A fitted model's guesses for possibly hypothetical materials (not first-principles results).

Sr6ZnAu (I4/mmm)
functional: ML-r2SCAN
absorption of a small sphere in water (700 to 1350 nm): 6.93 μm²/μm³

ScRh (Pm-3m)
functional: ML-r2SCAN
absorption of a small sphere in water (700 to 1350 nm): 5.25 μm²/μm³

Fe6Cu14Sb5Os4Au21 (P-4m2)
functional: ML-r2SCAN
absorption of a small sphere in water (700 to 1350 nm): 3.71 μm²/μm³

Pt2ZnAu (R-3m)
functional: ML-r2SCAN
absorption of a small sphere in water (700 to 1350 nm): 4.26 μm²/μm³

Ca3La5Mg2Sb5 (Cm)
functional: ML-r2SCAN+rVV10
absorption of a small sphere in water (700 to 1350 nm): 7.28 μm²/μm³

Sc2Mg2AgAu2Ga (P-4m2)
functional: ML-r2SCAN
absorption of a small sphere in water (700 to 1350 nm): 5.24 μm²/μm³

Ta3Ti3Mn2Ru3W (C2)
functional: ML-r2SCAN
absorption of a small sphere in water (700 to 1350 nm): 2.79 μm²/μm³

AgSn3Al2 (C2/m)
functional: ML-r2SCAN
absorption of a small sphere in water (700 to 1350 nm): 2.08 μm²/μm³

In2Pt4CuAs3 (P-4m2)
functional: ML-r2SCAN
absorption of a small sphere in water (700 to 1350 nm): 5.96 μm²/μm³

V2BeC (R-3m)
functional: ML-r2SCAN
absorption of a small sphere in water (700 to 1350 nm): 4.72 μm²/μm³

Ti5Zn4In4Ga2As6Rh15 (P21/m)
functional: ML-r2SCAN
absorption of a small sphere in water (700 to 1350 nm): 4.06 μm²/μm³

Al3CdGaIr3 (P21/m)
functional: ML-r2SCAN
absorption of a small sphere in water (700 to 1350 nm): 6.04 μm²/μm³

Nb4RhAu2Zn (R-3m)
functional: ML-r2SCAN
absorption of a small sphere in water (700 to 1350 nm): 3.81 μm²/μm³

ZrRhSn (P-31m)
functional: ML-r2SCAN
absorption of a small sphere in water (700 to 1350 nm): 4.00 μm²/μm³

Sc2Zr3Ru2 (C2/m)
functional: ML-r2SCAN
absorption of a small sphere in water (700 to 1350 nm): 4.90 μm²/μm³

Y3Cu8Ag (R3m)
functional: ML-r2SCAN
absorption of a small sphere in water (700 to 1350 nm): 5.96 μm²/μm³